{"compound": "AsBiO6Ru", "space_group": "C2", "method": "ML-r2SCAN+U", "remark": "without LO-TO splitting", "highest Γ-point phonon frequency [cm⁻¹]": 711}
{"compound": "GeKSe3", "space_group": "Cc", "method": "ML-r2SCAN+rVV10", "remark": "without LO-TO splitting", "highest Γ-point phonon frequency [cm⁻¹]": 322}